Task: estimate the ML-r²SCAN result for SnBeSb₂ [I4̄2d].
Answer: maximum shear piezoelectric coefficient d 1.63 pC/N

Q: What does ML-r²SCAN give for Np₆RbKCs₈O₂₄ [Cm]?
A: The maximum shear piezoelectric coefficient d is 7.6 pC/N.

Task: estimate the ML-r²SCAN result for Ta₄ScY₃O₁₆ [I4̄].
Answer: maximum shear piezoelectric coefficient d 16.2 pC/N

Task: estimate the ML-r²SCAN result for CdMgGe₂P₄ [I4̄].
Answer: maximum shear piezoelectric coefficient d 2.55 pC/N

Q: What does ML-r²SCAN give for Sn₂Mg₂As₃P [C2]?
A: The maximum shear piezoelectric coefficient d is 3.05 pC/N.

Q: What does ML-r2SCAN+rVV10 and r2SCAN give for SrSe₃ [P4̄2₁m]?
A: The maximum shear piezoelectric coefficient d is 12.7 pC/N.

Task: estimate the ML-r²SCAN result for Yb₇InO₁₂ [P2].
Answer: maximum shear piezoelectric coefficient d 1.36 pC/N

Task: estimate the ML-r2SCAN+rVV10 and r2SCAN result for OsW₃Se₈ [P6̄m2].
Answer: maximum shear piezoelectric coefficient d 0.92 pC/N

Q: What does ML-r²SCAN give for Ga₄OCl₆ [P2₁2₁2₁]?
A: The maximum shear piezoelectric coefficient d is 15.7 pC/N.

Task: estimate the ML-r²SCAN result for DyBO₂Te [Cmc2₁].
Answer: maximum shear piezoelectric coefficient d 1.39 pC/N

Task: estimate the ML-r2SCAN+rVV10 and r2SCAN result for HgI₂ [P3m1].
Answer: maximum shear piezoelectric coefficient d 15.4 pC/N

Q: What does ML-r2SCAN+rVV10 and r2SCAN give for BeMg₃Se₄ [I4̄m2]?
A: The maximum shear piezoelectric coefficient d is 7.0 pC/N.

Q: What does ML-r²SCAN give for Sn₂PtCrTa₂ [I4̄2d]?
A: The maximum shear piezoelectric coefficient d is 13.8 pC/N.

Task: estimate the ML-r2SCAN and HSE06 result for TiSb₁₂O₂₀ [I23].
Answer: maximum shear piezoelectric coefficient d 48 pC/N

Task: estimate the ML-r2SCAN+rVV10 and r2SCAN result for FeLa₂Te₄ [P2₁].
Answer: maximum shear piezoelectric coefficient d 19.3 pC/N

Q: What does ML-r²SCAN give for Zn₂GeS₄ [I4̄2m]?
A: The maximum shear piezoelectric coefficient d is 4.8 pC/N.